# Neural-network predictions for real and hypothetical materials (not simulated directly)

With ML-r2SCAN, we obtain for a neutral N vacancy in AlSnN (P-3m1) (N-rich) a defect formation energy of 3.64 eV.

Calculations on a neutral N vacancy in MnScTi2N4 (P4/mmm) (N-rich) with ML-r2SCAN yield a defect formation energy of 1.78 eV.